Properties predicted by machine learning for materials that may not exist (not first-principles results).

Calculations on amorphous gallium-germanium-tellurium (12 at.% Ga, 35 at.% Ge and 53 at.% Te) with ML-r2SCAN+D3 (remark: a learned potential made the glass) yield a formation energy per atom (ΔEf) of -0.03 eV/atom.
With ML-r2SCAN, we obtain for a neutral C vacancy defect (VC) in Hf2TaC2 (#47) (C-rich) a defect formation energy of 2.59 eV.
With an ML model of the study of adsorption in HSE06 (starting from r2SCAN's structures), we obtain for ScPd5Zn2(001) surface (#139) a HSE06 ΔE_ads(H) of -0.39 eV.
Calculations on monolayer SnSe on V(110) with ML-r2SCAN+rVV10 with HSE06 band edges (remark: this method failed a lab check) yield an n-type barrier height of 0.74 eV.
Calculations on ThHf2O6(11-21) surface (#162) with ML-r2SCAN yield an IP of 6.66 eV.
With ML-r2SCAN, we obtain for Er2TiS5 (C2/c) an electronic part of the relative permittivity at the r²SCAN level of 9.9.
Calculations on Zr4PdPt (#119) with ML-r2SCAN, quasi-harmonic to first order yield a direction-averaged linear expansion coefficient αL(300 K) computed with the r2SCAN functional of 8.1 ppm/°C.
Calculations on amorphous germanium-phosphorus-selenium (52 at.% Ge, 19 at.% P and 29 at.% Se) with an ML model of a learned potential yield a ρ of 4.53 g/cm³.
Calculations on Ba2BiMnO6 (R-3) with ML-HSE06 yield an estimated bandgap of 0.00 eV.
Calculations on amorphous yttrium-titanium-niobium-zirconium (59 at.% Y, 23 at.% Ti, 11 at.% Nb and 7 at.% Zr) with ML-r2SCAN (remark: a learned potential made the glass; the modulus is about 15% above a fully relaxed glass's) yield an E-modulus of 44.2 GPa.
With ML-HSE06, we obtain for the (21-31) surface of Cd6Ge3WO15 (R-3) (from the bulk band edges) an IP of 7.97 eV.
With ML-r2SCAN+rVV10, we obtain for Ru7Se8SF4(001) surface (#2) an IP of 5.74 eV.